1. Hf(10-10)/1L PtSe2 junction: ML-r2SCAN+rVV10 with HSE06 band edges (remark: this method failed a lab check) Schottky barrier to the conduction band 1.69 eV
2. Sn(100)/1L ZrS2 junction: ML-r2SCAN+rVV10 with HSE06 band edges (remark: this method failed a lab check) Schottky barrier to the conduction band 0.32 eV